{"formula": "Al2SiO5", "sg": "P-1", "case": "oxygen self-interstitial (O_i)", "xc": "ML-r2SCAN with HSE06 band edges", "remark": "further charges may be stable", "(+1/0) defect level above the top of the valence band [eV]": 1.26}